These calculated values have been blurred a little, so none is exact

[approximate HSE06] corundum (Al2O3), substitutional Zn impurity at the Al site neighboring a substitutional Ge impurity at the Al site (Zn_Al–Ge_Al): (+2/+1) thermodynamic transition level above the valence band edge = 0.06 eV
[approximate HSE06] diamond cubic Si (Fd-3m), As on Si's site next to N on Si's site: binding energy E_b (neutral pair from neutral constituents, positive = bound) = 1.44 eV
[approximate HSE06] α-SnO, interstitial H atom neighboring a missing Sn atom (H_i–v_Sn): binding energy E_b (neutral pair from neutral constituents, positive = bound) = 2.01 eV
[approximate HSE06] 4H-SiC (P63mc), substitutional Sc impurity at the Si site neighboring a substitutional F impurity at the C site (Sc_Si–F_C): binding energy E_b (neutral pair from neutral constituents, positive = bound) = 4.57 eV
[approximate HSE06] rutile (TiO2), missing O atom neighboring a substitutional F impurity at the O site (v_O–F_O) (remark: sensitive to the host's soft mode): (+1/0) thermodynamic transition level above the valence band edge = 3.37 eV
[approximate HSE06] cubic C (Fd-3m), C self-interstitial neighboring Ge at a substitutional site (C_i–Ge_C) (remark: Ge_C–C_i(-2) may not be converged): (-1/-2) thermodynamic transition level above the valence band edge = 4.98 eV
[approximate HSE06] α-quartz SiO2 (P3221), interstitial H atom neighboring a substitutional Zr impurity at the Si site (H_i–Zr_Si): (+1/-1) thermodynamic transition level above the valence band edge = 5.22 eV
[approximate HSE06] monoclinic HfO2 (P21/c), substitutional Nb impurity at the Hf site neighboring a substitutional Ba impurity at the Hf site (Nb_Hf–Ba_Hf) (remark: the host may rearrange around Ba_Hf–Nb_Hf(+1); the host may rearrange around Ba_Hf(0)): binding energy E_b ((Ba_Hf–Nb_Hf)[+1] formed from Ba_Hf[0] + Nb_Hf[+1], positive = bound) = 0.43 eV
[approximate HSE06] cubic In2O3, substitutional Ge impurity at the In site neighboring a substitutional Al impurity at the In site (Ge_In–Al_In): binding energy E_b (neutral pair from neutral constituents, positive = bound) = -0.34 eV
[approximate HSE06] wurtzite GaN, interstitial Be atom neighboring a substitutional Cd impurity at the Ga site (Be_i–Cd_Ga): binding energy E_b (E_F at midgap, positive = bound) = 1.28 eV
[approximate r²SCAN] ZnS (F-43m), F migration by the interstitial mechanism, zinc-blende, charge -1: 3D migration energy barrier E_m = 1.2 eV
[approximate HSE06] beta-Si3N4 (P63/m), Hf on Si's site next to Si on N's site (remark: some electrons of Hf_Si–Si_N(-3) may be the host's own; some electrons of Hf_Si(-2) may be the host's own): binding energy E_b ((Hf_Si–Si_N)[-3] formed from Hf_Si[-2] + Si_N[-1], positive = bound) = -0.01 eV
[approximate HSE06] zinc-blende CdTe (F-43m), interstitial H atom neighboring a substitutional In impurity at the Cd site (H_i–In_Cd): binding energy E_b (E_F at midgap, positive = bound) = -0.8 eV
[approximate HSE06] Sc2O3 (Ia-3), S migration by the interstitial mechanism, bixbyite, charge -2 (remark: In r2SCAN a form with the displaced host atom further from the guest, or the host further rearranged, lies up to 1.1 eV below the lowest compact form): 3D migration energy barrier E_m = 1.64 eV
[approximate HSE06] cubic Ge (Fd-3m), diffusion of interstitial Cr, diamond-cubic, q=+1, unpaired electrons: 5: 3D migration energy barrier E_m = 0.31 eV
[approximate r²SCAN] Nb (Im-3m), He migration by the interstitial mechanism, bcc: 3D migration energy barrier E_m = 0.28 eV
[approximate HSE06] sinoite (Si2N2O), interstitial H atom neighboring a substitutional B impurity at the Si site (H_i–B_Si) (remark: B_Si–H_i(-2) is lower with its parts further apart): binding energy E_b ((B_Si–H_i)[-2] formed from B_Si[-1] + H_i[-1], positive = bound) = -1.06 eV
[approximate HSE06] monoclinic ordered Hf0.5Zr0.5O2 (Pc), substitutional Si impurity at the Hf site neighboring a substitutional N impurity at the O site (Si_Hf–N_O), an ordered alloy: (+3/+2) thermodynamic transition level above the valence band edge = 2.04 eV
[approximate r²SCAN] cubic Y3Al5O12 (Ia-3d), diffusion of interstitial C, garnet, q=-2: 3D migration energy barrier E_m = 1.17 eV
[approximate HSE06] 2H-WS2 (P63/mmc), missing S atom neighboring a substitutional Ta impurity at the W site (v_S–Ta_W): binding energy E_b (neutral pair from neutral constituents, positive = bound) = -0.31 eV
[approximate HSE06] wurtzite AlN (P63mc), substitutional Ti impurity at the Al site neighboring a substitutional Li impurity at the Al site (Ti_Al–Li_Al): (+1/0) thermodynamic transition level above the valence band edge = 0.46 eV
[approximate HSE06] monoclinic Ga2O3, substitutional S impurity at the O site neighboring a substitutional Hf impurity at the Ga site (S_O–Hf_Ga): (+3/+1) thermodynamic transition level above the valence band edge = 1.17 eV
[approximate HSE06] cubic Y2O3 (Ia-3), Ca on Y's site next to F on O's site: binding energy E_b ((Ca_Y–F_O)[+1] formed from Ca_Y[0] + F_O[+1], positive = bound) = 0 eV
[approximate r²SCAN] cubic Cu (Fm-3m), diffusion of the Pd_Cu-v_Cu complex, fcc: 3D migration energy barrier E_m = 1.1 eV
[approximate HSE06] InGaZnO4 (P2/m), vacancy of O next to a vacancy of O, an ordered alloy: binding energy E_b ((v_O–v_O)[+2] formed from v_O[0] + v_O[+2], positive = bound) = 0.8 eV
[approximate HSE06] monoclinic ZrO2 (P21/c), C on O's site next to Nb on Zr's site (remark: C_O–Nb_Zr(+7) may not be converged; the host may rearrange around C_O–Nb_Zr(+5); C_O–Nb_Zr(+5) may not be converged): (+7/+5) thermodynamic transition level above the valence band edge = 2.09 eV
[approximate HSE06] zinc-blende GaAs (F-43m), substitutional Si impurity at the As site neighboring a substitutional In impurity at the Ga site (Si_As–In_Ga) (remark: In_Ga–Si_As(0) may not be converged): binding energy E_b (E_F at the VBM, positive = bound) = 0.17 eV
[approximate r²SCAN] tetragonal SrTiO3 (I4/mcm), diffusion of interstitial Au, tetragonal, q=+1: 3D migration energy barrier E_m = 1.82 eV
[approximate r²SCAN] WSe2 (P63/mmc), N migration by the interstitial mechanism, bulk 2H, charge -1: (0 0 1) in-plane migration barrier = 2.62 eV